Estimates, from a fitted model

ML-estimated band gap [eV]
K1.9Cs0.1PdBr4 (space group P4/mmm) is 1.75
ZnSe3Ge is 2.14
Ca2Tl2Fe2NF7 is 2.77
SeAg4SO4 (space group P213, no. 198) is 1.84
CeNb0.3Ta0.7O4 is 3.02
Cs2AgLaBr6 is 4.15
Si2V2H4S11 is 1.76
Cs2GeAs2 is 1.30
SnIn6S10 is 1.92
Ca2.85Sr0.15Cu2Cl2O4 is 1.41
Rb3Nb8.82Ta0.18Te4O32 is 3.36
Cu0.066Ag0.154Bi2Se3 is 0.66
SiHg2Se4 is 1.61
CoSbTe (space group Pbca, no. 61) is 0.24
Cs2Cd2Se3 is 2.60
H5P2.64V0.36O10 is 3.16